Machine-learning estimates, not calculations

With ML-r²SCAN+rVV10, we obtain for a film of PtCoO$_2$ (01$\bar{1}$2) (R$\bar{3}$m) on TiIr$_3$ (100) (Pm$\bar{3}$m) a work of separation per unit area of 3.7 J/m².
Calculations on a film of BaMoO$_3$ (100) (Pm$\bar{3}$m) on Ag$_2$ZnSnS$_4$ (110) (I$\bar{4}$2m) with ML-r²SCAN+rVV10 (remark: this method failed a lab check: work of separation) yield a work of separation per unit area of 1.3 J/m².
Calculations on P6/mmm NbAu2(11-20) on P63mc MoN(10-10) with ML-r²SCAN+rVV10 yield a work of separation per unit area of 3.4 J/m².
With ML-r²SCAN+rVV10, we obtain for Al (001) on a rock salt-structured MgO (110) substrate (remark: this method failed a lab check: a work of adhesion's change between two substrates) an interface separation energy of 1.7 J/m².
Calculations on a film of RbSmSe$_2$ (10$\bar{1}$4) (R$\bar{3}$m) on CuInTe$_2$ (110) (I$\bar{4}$2d) with ML-r²SCAN+rVV10 yield a work of separation per unit area of 0.4 J/m².
With ML-r²SCAN+rVV10, we obtain for Pd(001) on TaN-ended Ta2N(11−21) (ε-Fe2N structure) (remark: this method has passed no lab check, and failed one on pairs that react) an interface separation energy of 4.6 J/m².
With ML-r²SCAN+rVV10, we obtain for a film of Rh (110) (Fm$\bar{3}$m) on Pd$_7$Se$_4$ (010) (P2$_1$2$_1$2) a work of separation per unit area of 3.2 J/m².
With ML-r²SCAN+rVV10, we obtain for P4/mbm Nb3B2(100) on Fm-3m GeTe(110) (remark: this method failed a lab check: work of separation) a work of separation per unit area of 3.3 J/m².
Calculations on a film of YSi$_2$ (10$\bar{1}$0) (P6/mmm) on LaS (100) (Fm$\bar{3}$m) with ML-r²SCAN+rVV10 yield a work of separation per unit area of 1.5 J/m².
With ML-r²SCAN+rVV10, we obtain for a film of SrMg (110) (Pm$\bar{3}$m) on Hf (10$\bar{1}$0) (P6$_3$/mmc) a work of separation per unit area of 1.9 J/m².
With ML-r²SCAN+rVV10, we obtain for a film of RuO$_2$ (100) (P4$_2$/mnm) on CdSe (100) (F$\bar{4}$3m) (remark: this method failed a lab check: work of separation) a work of separation per unit area of 0.5 J/m².
Calculations on a film of Nb$_3$Si (110) (P4$_2$/n) on Fe$_3$O$_4$ (111) (Fd$\bar{3}$m) with ML-r²SCAN+rVV10 yield a work of separation per unit area of 3.3 J/m².
Calculations on a film of NdCd (111) (Pm$\bar{3}$m) on ZrO$_2$ (111) (Fm$\bar{3}$m) with ML-r²SCAN+rVV10 (remark: this method failed a lab check: work of separation) yield a work of separation per unit area of 1.3 J/m².
With ML-r²SCAN+rVV10, we obtain for a film of Ti$_3$Ge (110) (I$\bar{4}$) on MoB$_2$ (10$\bar{1}$1) (R$\bar{3}$m) a work of separation per unit area of 4.1 J/m².
With ML-r²SCAN+rVV10, we obtain for a film of NbP (103) (I4$_1$md) on SmSI (0001) (R$\bar{3}$m) (remark: this method failed a lab check: work of separation) a work of separation per unit area of 0.3 J/m².
Calculations on Cmcm YGe3(001) on P21/m Pt6Si5(001) with ML-r²SCAN+rVV10 yield a work of separation per unit area of 2.5 J/m².
With ML-r²SCAN+rVV10, we obtain for Cmcm NiB(110) on P4/mmm FePt(001) a work of separation per unit area of 4.9 J/m².
With ML-r²SCAN+rVV10, we obtain for a film of Ta (110) (Im$\bar{3}$m) on CuInS$_2$ (101) (I$\bar{4}$2d) (remark: this method failed a lab check: work of separation) a work of separation per unit area of 2.9 J/m².
Calculations on a film of NbIr$_3$ (110) (Pm$\bar{3}$m) on KBr (100) (Fm$\bar{3}$m) with ML-r²SCAN+rVV10 (remark: this method failed a lab check: work of separation) yield a work of separation per unit area of 0.7 J/m².
With ML-r²SCAN+rVV10, we obtain for a film of Ca$_2$PI (0001) (R$\bar{3}$m) on BaMg$_2$Sb$_2$ (0001) (P$\bar{3}$m1) a work of separation per unit area of 0.2 J/m².
Calculations on P63/mmc Tl(0001) on P63mc PbI2(0001) with ML-r²SCAN+rVV10 (remark: this method failed a lab check: work of separation) yield a work of separation per unit area of 0.3 J/m².
With ML-r²SCAN+rVV10, we obtain for a film of FeB (001) (Pnma) on Al$_2$O$_3$ (100) (C2/m) (remark: this method failed a lab check: work of separation) a work of separation per unit area of 0.9 J/m².
With ML-r²SCAN+rVV10, we obtain for a film of NiSb (10$\bar{1}$0) (P6$_3$/mmc) on ScAl$_3$ (111) (Pm$\bar{3}$m) a work of separation per unit area of 1.5 J/m².
Calculations on P-3m1 PtSe2(0001) on P63/mmc WSe2(0001) with ML-r²SCAN+rVV10 (remark: this method failed a lab check: work of separation) yield a work of separation per unit area of 0.3 J/m².
With ML-r²SCAN+rVV10, we obtain for a film of ZrN (100) (Fm$\bar{3}$m) on YPt$_2$ (111) (Fd$\bar{3}$m) a work of separation per unit area of 2.6 J/m².
With ML-r²SCAN+rVV10, we obtain for a film of PbS (100) (Fm$\bar{3}$m) on Ga$_4$GeO$_8$ (001) (C2/m) a work of separation per unit area of 0.8 J/m².
With ML-r²SCAN+rVV10, we obtain for a film of Ni (111) (Fm$\bar{3}$m) on CsCuO (110) (Cmcm) (remark: this method failed a lab check: work of separation) a work of separation per unit area of 0.5 J/m².
With ML-r²SCAN+rVV10, we obtain for a film of ScB$_2$ (0001) (P6/mmm) on TaSi$_2$ (0001) (P6$_4$22) a work of separation per unit area of 5 J/m².
With ML-r²SCAN+rVV10, we obtain for Pnnm NiSb2(010) on C2/m AlNbO4(20-1) (remark: this method failed a lab check: work of separation) a work of separation per unit area of 0.3 J/m².
Calculations on Pnma MoO3(100) on Immm Rb2PtS2(011) with ML-r²SCAN+rVV10 yield a work of separation per unit area of 0.6 J/m².
With ML-r²SCAN+rVV10, we obtain for a film of Tc (10$\bar{1}$0) (P6$_3$/mmc) on Th$_2$N$_2$Te (101) (I4/mmm) (remark: this method failed a lab check: work of separation) a work of separation per unit area of 1.7 J/m².
Calculations on a film of VTc (110) (Pm$\bar{3}$m) on Ba$_2$ZrS$_4$ (001) (I4/mmm) with ML-r²SCAN+rVV10 (remark: this method failed a lab check: work of separation) yield a work of separation per unit area of 1.8 J/m².